| formula | space group | method | R(450 nm) [%] |
|---|---|---|---|
| Ba2Ag3InBi4 | P-4m2 | ML-r2SCAN+rVV10 | 51.0 |
| Sc4SiPd | P4/mcc, tetragonal | ML-DFT-r2SCAN | 43.2 |
| Ba5Ca2Rh3 | Cmc21, orthorhombic | ML-DFT-r2SCAN | 48.7 |
| Sr2CaPt4Sb3 | P-4m2, tetragonal | ML-DFT-r2SCAN | 39.3 |
| MnTiSiRh | P4mm | ML-DFT-r2SCAN | 55.8 |
| CaTiB4 | P6/mmm | ML-DFT-r2SCAN | 40.9 |
| LaInSe3 | P4mm, tetragonal | ML-r2SCAN+rVV10 | 31.1 |
| La2Pt3STa4 | P-4m2, tetragonal | ML-DFT-r2SCAN | 46.6 |
| Sr2GeSbAs | P21/m, monoclinic | ML-r2SCAN+rVV10 | 37.2 |
| Ca4Pt2Cu | R-3m, rhombohedral | ML-DFT-r2SCAN | 47.8 |
| Sr6Y4Hf5As5Au10 | P4/nmm | ML-r2SCAN+rVV10 | 38.6 |
| CoIr2Ga3 | P4/mmm | ML-DFT-r2SCAN | 44.2 |
| Th3WB7 | Cmcm, orthorhombic | ML-DFT-r2SCAN | 45.7 |
| Er2LuNb3C20 | Fddd | ML-DFT-r2SCAN | 31.1 |
| YInRuIr | F-43m | ML-DFT-r2SCAN | 39.1 |
| Nb3Sn | Pm-3n | ML-DFT-r2SCAN | 54.2 |
| La2GaAs | Cmcm, orthorhombic | ML-r2SCAN+rVV10 | 39.1 |
| Ni3RhCu2 | C2/c | ML-DFT-r2SCAN | 63.5 |
| Sr2CuIrZn6 | R-3m | ML-DFT-r2SCAN | 48.6 |
| ScIn4Sb2Te4Se | R-3m, rhombohedral | ML-r2SCAN+rVV10 | 45.0 |
| Y2Sr2Al | Immm, orthorhombic | ML-DFT-r2SCAN | 48.2 |
| YNi6Se8 | R-3, rhombohedral | ML-DFT-r2SCAN | 40.9 |
| CaCu14Hf | P4/mmm, tetragonal | ML-DFT-r2SCAN | 56.7 |
| Pd9ZnBi2 | P4/mmm, tetragonal | ML-DFT-r2SCAN | 64.9 |